Ni-Zr-Ru compound NiZr3Ru2 [P4/mmm] by ML-DFT (r2SCAN) -> ħω_p (intraband, unscreened) 3.8 eV